According to ML-r2SCAN+rVV10, C$_8$H$_8$F$_4$I$_2$Na$_2$ (P2$_1$/c, No. 14) has a ΔE$_f$ of -0.60 eV/atom.

According to ML-r2SCAN+rVV10, F$_{30}$H$_{22}$N$_2$P$_6$ (P$\bar{1}$, No. 2) has a ΔE$_f$ of -1.88 eV/atom.